Surrogate-model predictions

I4/mcm Hf2Si(211) on P63/mmc Ru(10-11); ML-estimated r2SCAN+rVV10; interfacial work of separation: 5.26 J/m2
I-43d Y2C3(100) on P4/mbm Hf3Ge2(100); ML-estimated r2SCAN+rVV10; interfacial work of separation: 2.7 J/m2
I4/mmm NbGa3(001) on Pm-3n Nb3Ge(100); ML-estimated r2SCAN+rVV10; interfacial work of separation: 3.59 J/m2
ZrTe2 (0001)/Cs2PtCl6 (110) stack; ML-estimated r2SCAN+rVV10 (remark: this method failed a lab check: work of separation); interfacial work of separation: 0.17 J/m2
Be (0001)/BiOI (001) stack; ML-estimated r2SCAN+rVV10 (remark: this method failed a lab check: work of separation); interfacial work of separation: 0.17 J/m2
Ti2AlC (0001)/SnS2 (0001) stack; ML-estimated r2SCAN+rVV10 (remark: this method failed a lab check: work of separation); interfacial work of separation: 3.95 J/m2
Pm-3n Mo3Ge(100) on Fd-3m LaRu2(100); ML-estimated r2SCAN+rVV10; interfacial work of separation: 4.2 J/m2
BeO (11-20)/Xe (110) stack; ML-estimated r2SCAN+rVV10; interfacial work of separation: 0.13 J/m2
Fd-3m LiGa(110) on Pnma ThSe2(101); ML-estimated r2SCAN+rVV10 (remark: this method failed a lab check: work of separation); interfacial work of separation: 0.91 J/m2
Cmcm BaPd(010) on Cmcm AgCuS(010); ML-estimated r2SCAN+rVV10 (remark: this method failed a lab check: work of separation); interfacial work of separation: 1.24 J/m2
Pd (100)/Pt2Si (112) stack; ML-estimated r2SCAN+rVV10; interfacial work of separation: 3.7 J/m2
ZrNi3 (10-10)/Cu3Sn (001) stack; ML-estimated r2SCAN+rVV10; interfacial work of separation: 3.52 J/m2
ZrS2 (0001)/cubic GaN (110) stack; ML-estimated r2SCAN+rVV10; interfacial work of separation: 0.44 J/m2
RbLuO2 (10-14)/AcCl3 (10-10) stack; ML-estimated r2SCAN+rVV10; interfacial work of separation: 0.6 J/m2
P4/mmm TiAl(110) on Cmcm YGe(111); ML-estimated r2SCAN+rVV10; interfacial work of separation: 2.21 J/m2
P6/mmm LaCu2(10-11) on R3m NiS(11-20); ML-estimated r2SCAN+rVV10; interfacial work of separation: 2.65 J/m2
GdScO3 (001)/ZnF2 (100) stack; ML-estimated r2SCAN+rVV10; interfacial work of separation: 2.3 J/m2
Pm-3m PdCu3(111) on P21/c La2Si2O7(001); ML-estimated r2SCAN+rVV10 (remark: this method failed a lab check: work of separation); interfacial work of separation: 1.04 J/m2
ScRh3 (100)/Ni (111) stack; ML-estimated r2SCAN+rVV10; interfacial work of separation: 4.2 J/m2
Mo (110) deposited on Li2O (110) (antifluorite type); ML-estimated r2SCAN+rVV10 (remark: this method failed a lab check: a work of adhesion's change between two substrates); interfacial work of separation: 1.57 J/m2
Fe3O4 (100)/NiAl (110) stack; ML-estimated r2SCAN+rVV10; interfacial work of separation: 1.81 J/m2
Ir (111) deposited on LiF (001) (rock salt type); ML-estimated r2SCAN+rVV10 (remark: this method failed a lab check: a work of adhesion's change between two substrates); interfacial work of separation: 0.47 J/m2
HoMg (100)/MgO (100) stack; ML-estimated r2SCAN+rVV10 (remark: this method failed a lab check: work of separation); interfacial work of separation: 0.87 J/m2
I41/a SrMoO4(001) on P-3m1 Rb2PtC2(10-10); ML-estimated r2SCAN+rVV10; interfacial work of separation: 0.37 J/m2
Ta2Se3 (10-1)/Ca2SiO4 (100) stack; ML-estimated r2SCAN+rVV10 (remark: this method failed a lab check: work of separation); interfacial work of separation: 0.46 J/m2
c-BN (110)/Zn2SnO4 (100) [spinel (110)] stack; ML-estimated r2SCAN+rVV10; interfacial work of separation: 1.86 J/m2
Tm (0001)/Co2FeAl (111) stack; ML-estimated r2SCAN+rVV10; interfacial work of separation: 4.31 J/m2
IrO2 (101)/TiAl (110) stack; ML-estimated r2SCAN+rVV10; interfacial work of separation: 5.2 J/m2
Pd (100)/ScCl3 (0001) stack; ML-estimated r2SCAN+rVV10 (remark: this method failed a lab check: work of separation); interfacial work of separation: 0.48 J/m2
Li2PdO2 (001)/Th3N4 (0001) stack; ML-estimated r2SCAN+rVV10; interfacial work of separation: 1.25 J/m2
P63/m Nb3S4(11-20) on P63/mmc Mg3BN3(10-12); ML-estimated r2SCAN+rVV10 (remark: this method failed a lab check: work of separation); interfacial work of separation: 2.04 J/m2
CrB (010)/Ta2B (101) stack; ML-estimated r2SCAN+rVV10; interfacial work of separation: 5.81 J/m2